Surrogate-model predictions (not calculations)

Compound & Method & Remark & VBO (CdS$_{0.6875}$Te$_{0.3125}$ − In$_{0.875}$Ga$_{0.125}$P) [eV] \\
\hline
junction between CdS$_{0.6875}$Te$_{0.3125}$ and In$_{0.875}$Ga$_{0.125}$P on In$_{0.375}$Ga$_{0.625}$As(001) & ML-HSE06 + spin-orbit coupling & this method failed a lab check & 0.05 \\